# A fitted model's guesses for real and hypothetical materials

[ML-HSE06 + SOC] Al₀.₅Ga₀.₅As–Al₀.₁₈₇₅Ga₀.₈₁₂₅As₀.₃₇₅P₀.₆₂₅ heterointerface, strained to InAs₀.₇₅P₀.₂₅ (110) (remark: this method failed a lab check): barrier height for holes going from Al₀.₅Ga₀.₅As to Al₀.₁₈₇₅Ga₀.₈₁₂₅As₀.₃₇₅P₀.₆₂₅ = -0.05 eV
[ML-r2SCAN meta-GGA] SrPt₅P₂ in Immm: free-carrier plasma frequency = 3.42 eV
[ML-r2SCAN meta-GGA] Cd impurity in HCP Co at T = 550 K: grain-boundary segregation free energy ΔG_seg = -0.59 eV
[ML-r2SCAN meta-GGA] Y₄RuAg in P4/mmm: free-carrier plasma frequency = 2.94 eV
[ML-r2SCAN meta-GGA] Ga₁₈N₁₉ in C2: estimated band gap = 0.00 eV
[ML-r2SCAN meta-GGA] Hf₂NbTl (113) surface in P4/mmm: surface energy σ = 1.81 J/m^2
[ML-r²SCAN with HSE06 band edges] ordered Hg₀.₅Cd₀.₅O in R3̄m, Cd-site Sm (remark: further charges may be stable; 4f levels left out): donor level (+1/0) above E_v = 1.75 eV
[ML-HSE06 hybrid DFT] NaCa(BF4)(SO4) in I-4m2: estimated band gap = 8.14 eV
[ML-r²SCAN with HSE06 band edges] Be5Te3Se2 in I-4m2, F on Te's site, in the growth that favours it most (remark: further charges may be stable): midgap formation energy = 2.41 eV
[ML-r²SCAN+U] SrMnSeO₆ in P312: valence-band hole effective mass = 10.4 m0
[ML-r2SCAN meta-GGA] LiLa₃GeS₇ (101̄0) surface in P6₃, from the bulk band edges: ionization energy = 5.45 eV
[ML-r2SCAN meta-GGA] LaCu₂/AlGaAs₂(110) Schottky junction: interfacial energy γ = -0.97 J/m^2
[ML-r²SCAN+rVV10] Cs₆AgBr₅ in C2/m: CBM effective mass = 1.40 m0
[ML-r2SCAN meta-GGA] CsPtAs (101̄2) surface in P6₃/mmc: surface energy σ = 0.31 J/m^2
[ML-r²SCAN+rVV10] InAs₇ in P2₁3: estimated band gap = 0.78 eV
[ML-r²SCAN+rVV10] Cs2Ag2ZrS4 in C222, (100) surface: ionization energy = 4.15 eV
[ML-r2SCAN meta-GGA] V₃B₂/GaN(0001̄) Schottky junction: interfacial energy γ = 1.82 J/m^2
[an ML model of the bands' velocities (r²SCAN, with PBEsol's spin-orbit correction)] ScAlP₂ in I4₁/amd: plasma energy ħω_p (r2SCAN) = 2.38 eV
[ML-r2SCAN meta-GGA] Zr₃InN (0001) surface in P6₃/mcm: electron work function = 4.21 eV
[ML-r2SCAN meta-GGA] Cd₆C₂SiO₁₂ in P1̄, temperature: 300: isotope-pure κ_ph at T = 300 K, averaged over directions (BTE, r2SCAN) = 1.53 W m⁻¹ K⁻¹
[ML-r²SCAN+rVV10] face-centered cubic Ag(110) on top of rhombohedral AgScO₂(011̄2) (remark: this method failed a lab check): work of separation = 1.07 J/m^2
[ML-r2SCAN meta-GGA] Ra₂MgIrO₆ in Fm3̄m (remark: without LO-TO splitting): highest Γ-point phonon frequency = 713 cm-1
[ML-r2SCAN meta-GGA] Au, dilute P solute: ΔH_sol (elemental solute reference) = 1.44 eV
[ML-r2SCAN meta-GGA] MgInVO₄ in P4₁22: shear modulus of elasticity = 64 GPa
[ML-RPBE] Bf-TiB (111) surface: H adsorption energy (RPBE) = -0.81 eV
[ML-r²SCAN+rVV10] MoSi₂N₄ monolayer supported on Ag(100): unrelaxed work of separation W_sep = 0.43 J/m^2
[ML-r²SCAN+rVV10] BaTe in Pnma, Ba and Te on each other's sites, charge: 0: E_f (close antisite pair) = 7.79 eV
[ML-HSE06 hybrid DFT] amorphous La₀.₆₇Si₀.₂₈Sc₀.₀₅Ox (remark: a learned potential made the glass): estimated gap with tail states = 5.32 eV
[ML-HSE06 hybrid DFT] CrCuP in P-62m: estimated band gap = 0.00 eV
[ML-r2SCAN meta-GGA] Co₂₀Be₂₀InSi₁₉ in P4: bulk modulus B = 191 GPa
[ML-HSE06 + SOC] Ge₀.₉₆₈₇₅Sn₀.₀₃₁₂₅–Al₀.₅₆₂₅Ga₀.₄₃₇₅As₀.₆₂₅P₀.₃₇₅ heterointerface, strained to GaAs₀.₅P₀.₅ (110) (remark: this method failed a lab check): barrier height for holes going from Ge₀.₉₆₈₇₅Sn₀.₀₃₁₂₅ to Al₀.₅₆₂₅Ga₀.₄₃₇₅As₀.₆₂₅P₀.₃₇₅ = 1.31 eV
[ML-r²SCAN with HSE06 band edges] AgZn₂InS₄ in I4̄2m, Ag-site Pr, at the defect's most favorable μ limit (remark: further charges may be stable): midgap formation energy = 2.09 eV